Task: estimate the ML-r2SCAN+rVV10 result for a-Ca₀.₅₃Si₀.₂₄Zr₀.₂₃Ox (remark: a learned potential made the glass).
Answer: density (d) 3.47 g/cc

Task: estimate the ML-r2SCAN+rVV10 result for a-Ge₀.₅₇Se₀.₁₉Te₀.₁₆Si₀.₀₈ (remark: a learned potential made the glass).
Answer: density (d) 4.94 g/cc

Task: estimate the ML-r2SCAN+rVV10 result for amorphous boron zirconium oxynitride (B₀.₆₅Zr₀.₃₅O₀.₉₂₇N₀.₄₉₉) (remark: a learned potential made the glass).
Answer: density (d) 3.60 g/cc

Q: What does ML-r2SCAN+rVV10 give for a-Sn₀.₅₅Ge₀.₂₄In₀.₂₁Ox (remark: a learned potential made the glass)?
A: The density (d) is 6.16 g/cc.

Task: estimate the ML-r2SCAN+rVV10 result for a-Hf₀.₃₃Al₀.₃₃Y₀.₁₇Bi₀.₁₇Ox (remark: a learned potential made the glass).
Answer: density (d) 6.98 g/cc

Q: What does ML-r2SCAN+rVV10 give for a-Ge₀.₆₉Se₀.₁₇Sn₀.₁₄ (remark: a learned potential made the glass)?
A: The density (d) is 5.38 g/cc.

Q: What does ML-r2SCAN+rVV10 give for a-Sn₀.₆₁Si₀.₂₃Ta₀.₁₆Ox (remark: a learned potential made the glass)?
A: The density (d) is 5.77 g/cc.

Task: estimate the ML-r2SCAN+rVV10 result for a-Ga₀.₄₇Zn₀.₂₈Ge₀.₂₅Ox (remark: a learned potential made the glass).
Answer: density (d) 5.03 g/cc

Q: What does ML-r2SCAN+rVV10 give for a-BiAlLaOx (Bi:Al:La = 42:36:22) (remark: a learned potential made the glass)?
A: The density (d) is 6.44 g/cc.

Q: What does ML-r2SCAN+rVV10 give for a-Si₀.₆₂Mg₀.₃₁Y₀.₀₄B₀.₀₃Ox (remark: a learned potential made the glass)?
A: The density (d) is 2.67 g/cc.

Task: estimate the ML-r2SCAN+rVV10 result for amorphous aluminum boron silicon oxynitride (Al₀.₅₁B₀.₃Si₀.₁₉O₀.₉₅₃N₀.₄₂₈) (remark: a learned potential made the glass).
Answer: density (d) 2.73 g/cc

Q: What does ML-r2SCAN+rVV10 give for a-Sn₀.₄₈Ga₀.₃₄Ge₀.₁₈Ox (remark: a learned potential made the glass)?
A: The density (d) is 5.84 g/cc.

Task: estimate the ML-r2SCAN+rVV10 result for a-Te₀.₆Li₀.₂₇As₀.₁₃ (remark: a learned potential made the glass).
Answer: density (d) 5.13 g/cc

Q: What does ML-DFT-r2SCAN give for amorphous Ti37Y47B16 (remark: a learned potential made the glass)?
A: The density (d) is 4.35 g/cc.

Task: estimate the ML-r2SCAN+rVV10 result for a-Al₀.₄₇Na₀.₂₄Si₀.₁₆Zr₀.₁₃Ox (remark: a learned potential made the glass).
Answer: density (d) 3.04 g/cc

Task: estimate the ML-r2SCAN+rVV10 result for a-Zr₀.₈Al₀.₁₇Mg₀.₀₃Ox (remark: a learned potential made the glass).
Answer: density (d) 5.15 g/cc

Q: What does ML-r2SCAN+rVV10 give for a-Sb₀.₃₂Ge₀.₂₇Te₀.₂₁Se₀.₂ (remark: a learned potential made the glass)?
A: The density (d) is 5.50 g/cc.

Q: What does ML-r2SCAN+rVV10 give for a-Mg₀.₅Si₀.₃₃Al₀.₁₇Ox (remark: a learned potential made the glass)?
A: The density (d) is 2.86 g/cc.

Q: What does ML-r2SCAN+rVV10 give for amorphous In73Ga19Si8 oxide (remark: a learned potential made the glass)?
A: The density (d) is 6.26 g/cc.

Q: What does ML-r2SCAN+rVV10 give for a-SiTiOx (Si:Ti = 74:26) (remark: a learned potential made the glass)?
A: The density (d) is 2.47 g/cc.

Q: What does ML-r2SCAN+rVV10 give for amorphous magnesium barium oxide (Ba/(Mg+Ba) = 0.15) (remark: a learned potential made the glass)?
A: The density (d) is 3.56 g/cc.

Q: What does ML-r2SCAN+rVV10 give for amorphous germanium zirconium silicon oxide (Zr/(Ge+Zr+Si) = 0.09, Si/(Ge+Zr+Si) = 0.07) (remark: a learned potential made the glass)?
A: The density (d) is 3.65 g/cc.

Task: estimate the ML-DFT-r2SCAN result for amorphous Ni₀.₄₃Zn₀.₃₂Zr₀.₂₅ alloy (remark: a learned potential made the glass).
Answer: density (d) 7.92 g/cc

Task: estimate the ML-r2SCAN+rVV10 result for a-As₀.₄₈Se₀.₃₆Sb₀.₁₆ (remark: a learned potential made the glass).
Answer: density (d) 4.89 g/cc